# Properties predicted by machine learning for known or invented materials (not calculations)

According to ML-r2SCAN with HSE06's shift, Al$_2$O$_3$-P$_2$O$_5$-HfO$_2$-TiO$_2$ glass (12.4 mol% P$_2$O$_5$, 12.4 mol% HfO$_2$ and 10.6 mol% TiO$_2$, balance Al$_2$O$_3$) (remark: a learned potential made the glass; this method failed a lab check) has a predicted optical band gap (Tauc) of 4.44 eV.
According to ML-r2SCAN with HSE06's shift, amorphous Ta84B16 oxide (remark: a learned potential made the glass; this method failed a lab check) has a predicted optical band gap (Tauc) of 4.72 eV.
According to ML-r2SCAN with HSE06's shift, Se$_{72}$Sb$_{23}$Ge$_5$ glass (remark: a learned potential made the glass; this method failed a lab check) has a predicted optical band gap (Tauc) of 1.31 eV.
At the ML-r2SCAN with HSE06's shift level, amorphous Si60Al21Nb19 oxynitride with 19% N (remark: a learned potential made the glass; this method failed a lab check) shows a predicted optical band gap (Tauc) of 3.92 eV.
At the ML-r2SCAN with HSE06's shift level, Y$_{0.52}$Al$_{0.48}$O$_{0.44}$N$_{0.71}$ glass (remark: a learned potential made the glass; this method failed a lab check) shows a predicted optical band gap (Tauc) of 3.45 eV.
At the ML-r2SCAN with HSE06's shift level, Bi$_2$O$_3$-PbO-BaO glass (36.1 mol% Bi$_2$O$_3$ and 20.4 mol% BaO, balance PbO) (remark: a learned potential made the glass; this method failed a lab check) shows a predicted optical band gap (Tauc) of 2.84 eV.
According to ML-r2SCAN with HSE06's shift, Hf$_{0.96}$Al$_{0.04}$O$_{0.95}$N$_{0.69}$ glass (remark: a learned potential made the glass; this method failed a lab check) has a predicted optical band gap (Tauc) of 3.39 eV.
According to ML-r2SCAN with HSE06's shift, B$_{0.77}$Al$_{0.23}$O$_{0.86}$N$_{0.42}$ glass (remark: a learned potential made the glass; this method failed a lab check) has a predicted optical band gap (Tauc) of 5.36 eV.